Calculated results with some random noise added

| Crystal | Symmetry | Case | Theory | Remark | Result |
|---|---|---|---|---|---|
| monoclinic ZrO2 | - | Ti_int^+4 | approximate HSE06 | - | hopping barrier for long-range diffusion (along [1 0 1]) 2.32 eV |
| rhombohedral LaAlO3 | - | H atom at an interstitial site beside a H atom at an interstitial site | approximate HSE06 | - | binding energy for all-neutral constituents 3.92 eV |
| fluorite CaF2 | - | interstitial Sn atoms with charge 0 | approximate HSE06 | r2SCAN's barrier changed by -0.34 eV from the smaller supercell to the larger, so it may not be converged in the cell's size | migration barrier (in all three dimensions) 0.92 eV |
| α-Al2O3 | - | complex of a N_O substitution and substitutional Zn on the Al sublattice | approximate HSE06 | N_O–Zn_Al(+4) may not be converged; the host may rearrange around N_O–Zn_Al(+3) | thermodynamic +4/+3 level above the valence band 0.04 eV |
| monoclinic HfO2 | - | In on Hf's site next to Ti on Hf's site | approximate HSE06 | the host may rearrange around In_Hf–Ti_Hf(+1) | E(+1/0) − E_VBM 0.38 eV |
| α-quartz SiO2 | - | interstitial Li atom with one C atom in place of a host O atom as its nearest neighbour | approximate HSE06 | - | fixed-charge binding energy for C_O(-2) + Li_i(+1) → C_O–Li_i(-1) 2.8 eV |
| bixbyite Y2O3 | - | Ge on Y's site next to a vacancy of O | approximate HSE06 | some electrons of Ge_Y(-2) may be the host's own | binding energy (positive if they attract) (Ge_Y(-2) + v_O(0) → Ge_Y–v_O(-2)) 1.56 eV |
| anatase TiO2 | - | +2 state of Pt atom at an interstitial site | approximate r2SCAN | - | migration energy (in all three dimensions) 1.67 eV |
| BAs | F-43m | interstitial Cl diffusion, zinc-blende, charge +1 | approximate HSE06 | - | migration energy (in all three dimensions) 2.05 eV |
| monoclinic Ga2O3 | - | V_Ga defect adjacent to the Be_Ga substitutional defect | approximate HSE06 | Be_Ga–v_Ga can rearrange into a lower defect; v_Ga can rearrange into a lower defect | binding energy (positive if they attract) (Be_Ga(-1) + v_Ga(-1) → Be_Ga–v_Ga(-2)) -0.13 eV |
| wurtzite GaN | - | nearest-neighbor pair of As substituting for N and substitutional As on the N sublattice | approximate HSE06 | - | ε(+2/+1) − E_V 1.56 eV |
| diamond | - | N at a site normally held by C next to substitutional Be on the C site | approximate HSE06 | - | binding energy of the complex formed via Be_C(0) + N_C(+1) → Be_C–N_C(+1) 2.58 eV |